Compound  Space group  System  Theory  Ionization potential [eV]
FP4  P-1  (10-1) surface, from the bulk band edges  ML-HSE  5.76